Estimates, from a fitted model

For each compound: ML-estimated formation enthalpy [eV per atom]; ML-estimated melting point [K]
ZrTi2O6: -3.4, 2200
Cu0.7YIn1.3: -0.49, 1300
NdTi: -0.01, 1300
BiS0.37Se0.63I (#62): -0.38, 800
SeI2O6: -0.49, 590
La2ZnO4: -3.2, 1900
In2S2Te: -0.64, 1100
RuI4: -0.16, 600
Cr12N5: -0.41, 1900
Pb0.95Cu0.05O1.968: -0.9, 1300
Gd0.45Pr0.55ZnO2.968: -2.8, 1700
Cs9Pr3NiCl20: -2.3, 990
ScSbS4: -1.0, 1100
Ba3N2 (Ia-3): -0.66, 1200
ZrSeO: -2.7, 2000
OsW2: 0.04, 3100
W3B4: -0.40, 2800
S(ClO)2: -0.8, 230
Ce0.7Gd0.3: -0.08, 980
K2CoF6: -2.4, 700
MoO4: -1.3, 440
TmBr3: -2.2, 1200
K2Be: 0.20, 540
Ti0.28Ta1.72N3.03O0.12: -1.2, 2300
CaAl3: -0.28, 1300
CaH2Br2O: -1.7, 660
PdAs: -0.40, 990
ZrPt5: -0.64, 2100
Sc2Be17: -0.23, 1900
PtBr2: -0.32, 680
K4Mo3O15Ti2: -2.5, 1200
Sc2Ge3Bi8O21: -1.8, 1400